Estimates for ideal, clean interfaces

Calculations on tetragonal CoSn2(101) deposited on hexagonal GaS(0001) with ML-r2SCAN+rVV10 (remark: this method failed a lab check: work of separation) yield a work of separation W_sep of 0.24 J m⁻².
Calculations on SrF2(110) (fluorite type) covered by Mg(0001) with ML-r2SCAN+rVV10 (remark: this method failed a lab check: a work of adhesion's change between two substrates) yield a work of separation W_sep of 0.41 J m⁻².
With ML-r2SCAN+rVV10, we obtain for rutile IrO2(101) deposited on orthorhombic Cu3Sn(021) a work of separation W_sep of 1.85 J m⁻².
Calculations on I4/mmm MoSi2(001) on Pnma Cr3C(001) with ML-r2SCAN+rVV10 yield a work of separation W_sep of 4.81 J m⁻².